## Mg-Ir-Cu compound MgIrCu (#74)
ML-r2SCAN results
Poisson coefficient: 0.321

## PBa₂Co₂F₁₁ (#139)
ML-r2SCAN+U results
largest atomic magnetic moment: 2.46 μ_B

## CaMn2(PO4)2 (P-1)
ML-r2SCAN+U results
Poisson coefficient: 0.316

## Sr-La-Al compound SrLaAl (#63)
ML-r2SCAN results
Fermi velocity v_F (rms): 3.09 ×10⁵ m/s

## lanthanum aluminum selenide LaAlSe₃ (#12), As(Se), in the growth that favours it most
ML-r2SCAN+rVV10 with HSE06 band edges results
remark: further charges may be stable
defect formation energy at the valence band maximum (q = +1): 0.66 eV

## thallium telluride Tl₃Te₄ (#220)
ML-r2SCAN results
N(E_F) with SOC: 0.577 per eV per atom

## thorium molybdenum carbide Th₄MoC₄ (#87)
ML-r2SCAN results
stiffness coefficient c12: 81 GPa

## Au-Ag-V compound Au₂AgV (#47)
ML-r2SCAN results
Debye-averaged speed of sound: 1.91 km s⁻¹